Approximate values from a learned model for known or invented materials

| Compound | Space group | Case | Theory | Remark | Ec − ε(-/0) [eV] |
|---|---|---|---|---|---|
| SrMg2Bi2 | #164 | Li_{Sr} center | ML-r2SCAN+rVV10 with HSE06 band edges | further charges may be stable | 1.1 |
| ordered Cd0.5Zn0.5GeAs2 | #82 | V_{As} center | ML-DFT-HSE06 | further charges may be stable | 0.4 |
| Cu2CdGeSe3S | #8 | Sb_{Ge} center | ML-DFT-HSE06 | further charges may be stable | 0.0 |
| YPO4 | #141 | N_{O} center | ML-r2SCAN with HSE06 band edges | further charges may be stable | 5.0 |